Estimated by a model fitted to DFT

| crystal | theory | remark | work of separation [J/m²] |
|---|---|---|---|
| P4/nmm PbBrF(001) covered by Fm-3m Pt(100) | ML-estimated r²SCAN+rVV10 | this method failed a lab check: work of separation | 0.8 |
| F-43m CuBr(100) covered by Fd-3m YPt<sub>2</sub>(100) | ML-estimated r²SCAN+rVV10 | this method failed a lab check: work of separation | 1.9 |
| C2/m CuAl(11-2) on Fm-3m TiN(100) | ML-estimated r²SCAN+rVV10 | - | 1.4 |
| P-6m2 ZrTe(11-20) covered by I4/mmm Y<sub>2</sub>BiO<sub>2</sub>(101) | ML-estimated r²SCAN+rVV10 | - | 1.3 |
| Pm-3m HoMg(100) covered by I4/mmm TaNi<sub>2</sub>(001) | ML-estimated r²SCAN+rVV10 | - | 3.6 |
| I4/mmm ZrH2(101) on F-43m BAs(110) | ML-estimated r²SCAN+rVV10 | this method failed a lab check: work of separation | 1.9 |
| Pnma LaFeO<sub>3</sub>(100) covered by P6/mmm ZrB<sub>2</sub>(10-11) | ML-estimated r²SCAN+rVV10 | this method failed a lab check: work of separation | 2.3 |
| Fm-3m Na<sub>2</sub>Se(111) covered by Cmcm ScSi(001) | ML-estimated r²SCAN+rVV10 | this method failed a lab check: work of separation | 0.4 |
| Pna2<sub>1</sub> BiInO<sub>3</sub>(110) covered by Ibam SiSe<sub>2</sub>(010) | ML-estimated r²SCAN+rVV10 | - | 0.3 |
| P6<sub>3</sub>/mmc NbSe<sub>2</sub>(0001) covered by P-3m1 TiSe<sub>2</sub>(0001) | ML-estimated r²SCAN+rVV10 | - | 0.4 |
| F-43m CdTe(110) covered by R-3m KNdTe<sub>2</sub>(10-14) | ML-estimated r²SCAN+rVV10 | - | 0.4 |
| F-43m Li<sub>2</sub>AgSb(100) covered by F-43m BAs(100) | ML-estimated r²SCAN+rVV10 | - | 1.3 |
| R-3 ZnSnF<sub>6</sub>(01-12) covered by I4/mcm Mo<sub>5</sub>Ge<sub>3</sub>(101) | ML-estimated r²SCAN+rVV10 | this method failed a lab check: work of separation | 1.1 |
| P-43m Cu<sub>3</sub>VS<sub>4</sub>(110) covered by R-3 ZnSnF<sub>6</sub>(01-12) | ML-estimated r²SCAN+rVV10 | - | 0.5 |
| R-3m B<sub>6</sub>P(10-11) covered by Fd-3m MgRh<sub>2</sub>O<sub>4</sub>(110) | ML-estimated r²SCAN+rVV10 | - | 3.9 |
| Pm-3m NdCd(111) on P-3m1 BaMg2Bi2(0001) | ML-estimated r²SCAN+rVV10 | this method failed a lab check: work of separation | 1.2 |
| P63/mmc Ru(10-11) on Fm-3m LiF(100) | ML-estimated r²SCAN+rVV10 | this method failed a lab check: work of separation | 0.4 |
| P4/nmm CaHCl(001) covered by P6/mmm ZrB<sub>2</sub>(0001) | ML-estimated r²SCAN+rVV10 | this method failed a lab check: work of separation | 0.5 |
| R-3m CuAlO<sub>2</sub>(01-12) covered by C2/m CuAl(001) | ML-estimated r²SCAN+rVV10 | this method failed a lab check: work of separation | 1.4 |
| R32 Ni<sub>3</sub>S<sub>2</sub>(01-12) covered by P-6m2 NbN(10-10) | ML-estimated r²SCAN+rVV10 | - | 2.4 |
| I4/mmm Ca<sub>2</sub>ZnN<sub>2</sub>(001) covered by Fm-3m ScSb(100) | ML-estimated r²SCAN+rVV10 | this method failed a lab check: work of separation | 0.7 |
| P4/mmm PdHg(101) covered by Fm-3m YSe(100) | ML-estimated r²SCAN+rVV10 | - | 1.6 |
| Cmcm Pd<sub>3</sub>Te<sub>2</sub>(021) covered by Pm-3n V<sub>3</sub>Ge(111) | ML-estimated r²SCAN+rVV10 | - | 3.6 |
| R-3 MnTiO<sub>3</sub>(01-12) covered by P6<sub>3</sub>mc InN(10-10) | ML-estimated r²SCAN+rVV10 | - | 1.4 |
| Fm-3m K<sub>2</sub>SnCl<sub>6</sub>(110) covered by P4/mmm TiAl(101) | ML-estimated r²SCAN+rVV10 | this method failed a lab check: work of separation | 1.3 |
| P6<sub>3</sub>/mmc AlTi<sub>4</sub>N<sub>3</sub>(0001) covered by Pnnm CuSe<sub>2</sub>(001) | ML-estimated r²SCAN+rVV10 | - | 4.2 |
| P63/mcm Y5Si3(10-10) on P63mc KSnAs(10-10) | ML-estimated r²SCAN+rVV10 | this method failed a lab check: work of separation | 1.6 |
| Fm-3m Mg<sub>2</sub>Sn(110) covered by P-3m1 MgI<sub>2</sub>(01-11) | ML-estimated r²SCAN+rVV10 | - | 0.3 |
| Ta(110) deposited on tungsten carbide-structured TaN(10−10) | ML-estimated r²SCAN+rVV10 | this method has passed no lab check, and failed one on pairs that react | 4.2 |
| Fm-3m Ca(111) covered by Pnnm PtGe<sub>2</sub>(010) | ML-estimated r²SCAN+rVV10 | - | 2.2 |
| R-3c Ni<sub>3</sub>C(10-14) covered by Pm-3m MgAg(110) | ML-estimated r²SCAN+rVV10 | - | 3 |
| Fm-3m PtIn2(111) on P63/mmc AlTi4N3(0001) | ML-estimated r²SCAN+rVV10 | - | 3.1 |